Machine-learning estimates, not calculations

formula, space group, case, method, result
hexagonal boron nitride, -, B-on-N antisite defect complexed with substitutional Ca on the B site, ML-estimated HSE06, association energy (energy released on pairing) for B_N^0 + Ca_B^+ → (B_N-Ca_B)^+ 3.27 eV
o-hafnium oxide, #29, substitutional Y on the Hf site complexed with N at an interstitial site, ML-estimated HSE06, association energy (energy released on pairing) for Y_Hf^- + N_i^2+ → (Y_Hf-N_i)^+ 0.55 eV
monoclinic zirconia, #14, Zr-on-O antisite defect complexed with Co at an interstitial site, estimated HSE06, association energy (energy released on pairing) for Zr_O^2- + Co_i^- → (Zr_O-Co_i)^3- 1.01 eV
tungstenite (tungsten disulfide), #194, substitutional Li on the W site complexed with substitutional Ta on the W site, ML-HSE06, association energy (energy released on pairing) for Fermi energy at the valence band edge 0.49 eV
alpha-quartz SiO2, P3221, Cd on Si's site next to Hf on Si's site, estimated HSE06, association energy (energy released on pairing) for Cd_Si^0 + Hf_Si^0 → (Cd_Si-Hf_Si)^0 0.97 eV
Si2N2O, Cmc21, P on N's site next to interstitial Na, ML-predicted HSE06, association energy (energy released on pairing) for P_N^+ + Na_i^+ → (P_N-Na_i)^2+ -0.53 eV
4H-silicon carbide, -, substitutional Cl on the C site complexed with substitutional Ta on the C site, estimated HSE06, association energy (energy released on pairing) for Cl_C^+ + Ta_C^+ → (Cl_C-Ta_C)^2+ 0.32 eV
diamond-cubic germanium, #227, O at a substitutional site complexed with P at a substitutional site, ML-HSE06, association energy (energy released on pairing) for O_Ge^2- + P_Ge^+ → (O_Ge-P_Ge)^- 1.41 eV